At the ML-r2SCAN+rVV10 level, cubic VN(100)/orthorhombic Pd7Se4(010), lattice match 2 (remark: this method failed a lab check) shows a work of separation of 1.68 J/m².

According to ML-r2SCAN+rVV10, a (100) slab of Ca1 K2 S2 (space group No. 71) has an ionization energy of 3.84 eV.

At the ML-DFT (r2SCAN) level, crystalline NbScN2 in contact with a-ZrO2 (remark: a learned potential made the glass) shows a unrelaxed work of separation of 2.20 J/m².

According to ML-DFT (r2SCAN), MgCd(CO2)4·2H2O (space group No. 15) has a hole mass of 6.3 m_e.